Estimates, from a fitted model

Assume the ML-estimated transverse sound velocity of WPb5O8 is 1.46 km s⁻¹.